Estimates from a network trained on simulations for materials that may not exist:

Within ML-r²SCAN+rVV10, ScSb₃Te₆ [No. 160] (at a temperature of 300 K) is found to have a phonon frequency below which 50% of the heat is carried of 28.8 cm-1.
Within ML-DFT-r2SCAN, B₂AsP [No. 115] (at a temperature of 300 K) is found to have a phonon frequency below which 50% of the heat is carried of 134 cm-1.